Sr₂PO₃N (#62) / ML-DFT (r2SCAN) / C66 48.0 GPa
Tb(ORb)₂Br (#11) / ML-DFT (r2SCAN) / C66 15.6 GPa
Mg₇In₂Sn₄Pd₂Pt₁₀ (#109) / ML-DFT (r2SCAN) / C66 47.4 GPa
CsYTe₄ (#125) / ML-r²SCAN+rVV10 / C66 38.5 GPa